Estimated by a model fitted to DFT

{"formula": "SiGe, ordered as zinc blende (the real alloy is random)", "case": "1NN complex of the O_i defect with a single K interstitial", "xc": "ML-predicted HSE06", "pair binding energy (K_i(+1) + O_i(0) → K_i–O_i(+1)) [eV]": 0.35}
{"formula": "zinc-blende InP", "sg": "F-43m", "case": "Fe_In-Sr_In pair", "xc": "estimated HSE06", "binding energy evaluated at the conduction band's bottom [eV]": -0.18}
{"formula": "monoclinic HfO2", "case": "first-neighbour pair formed by an extra Cr atom between lattice sites and the O monovacancy", "xc": "estimated HSE06", "remark": "shallow levels aren't counted", "+6/+5 ionization level above the VBM [eV]": 0.64}
{"formula": "HfZrO4", "sg": "Pc", "case": "nearest-neighbour configuration of an empty Zr lattice site and one Mg atom in place of a host Hf atom, an ordered alloy", "xc": "estimated HSE06", "binding energy associated with Mg_Hf(-2) + v_Zr(-4) → Mg_Hf–v_Zr(-6) [eV]": -0.91}
{"formula": "bixbyite In2O3", "case": "Se replacing an O atom next to a Si_In substitution", "xc": "ML-estimated HSE06", "remark": "shallow levels aren't counted", "+3/+1 charge-state transition energy above the VBM [eV]": 1.22}
{"formula": "cubic BAs", "sg": "F-43m", "case": "C-on-B substitution paired with Al substituting for B at nearest-neighbour distance", "xc": "estimated HSE06", "remark": "shallow levels aren't counted", "transition level above valence band (+1/0) [eV]": 1.4}
{"formula": "monoclinic ZrO2", "sg": "P21/c", "case": "extra Mn atom between lattice sites immediately neighbouring an extra Mn atom between lattice sites", "xc": "ML-estimated HSE06", "remark": "shallow levels aren't counted", "transition level above valence band (+6/+4) [eV]": 1.5}
{"formula": "zircon-type ZrSiO4", "case": "nearest-neighbor pair of a Mg_Si substitution and a Ge_Si substitution", "xc": "estimated HSE06", "E_B (neutral) [eV]": 0.19}
{"formula": "bixbyite Sc2O3", "case": "interstitial Fe atom [0]", "xc": "estimated r2SCAN", "energy barrier for diffusion (excluding formation) [eV]": 0.93}
{"formula": "C", "sg": "Fd-3m", "case": "complex of Be occupying one C site and the F_i defect at nearest-neighbour separation", "xc": "ML-HSE06", "binding energy, neutral complex from neutral partners [eV]": 3.58}
{"formula": "theta-Al2O3", "sg": "C2/m", "case": "N at a site normally held by O paired with a single Re atom replacing Al at nearest-neighbour distance", "xc": "ML-predicted HSE06", "remark": "shallow levels aren't counted", "thermodynamic +2/+1 level above the valence band [eV]": 0.76}
{"formula": "bulk 2H-WS2", "case": "Sc in place of one W atom next to a vacant W site", "xc": "ML-predicted HSE06", "complex binding energy for total charge -1 [eV]": 1.12}
{"formula": "diamond-cubic Ge", "sg": "Fd-3m", "case": "Te on Ge's site next to interstitial vanadium (V, which isn't a vacancy)", "xc": "ML-predicted HSE06 hybrid DFT", "remark": "shallow levels aren't counted", "ε(2+/+) − E_v [eV]": 0.38}
{"formula": "wurtzite ZnO", "case": "calcium replacing a zinc atom next to a nitrogen atom occupying an oxygen site", "xc": "ML-estimated HSE06", "remark": "shallow levels aren't counted", "ε(0/-1) above the valence band maximum [eV]": 1.76}
{"formula": "alpha-quartz SiO2", "sg": "P3221", "case": "complex of interstitial O and one Nb atom in place of a host Si atom at nearest-neighbour separation", "xc": "ML-estimated HSE06", "remark": "shallow levels aren't counted", "transition level above valence band (-1/-2) [eV]": 7.45}
{"formula": "InGaZnO4", "sg": "P2/m", "case": "P at an O site next to a K interstitial, an ordered alloy", "xc": "ML-HSE06", "energy lowering upon pairing, P_O(+3) + K_i(+1) → P_O–K_i(+4) [eV]": -0.8}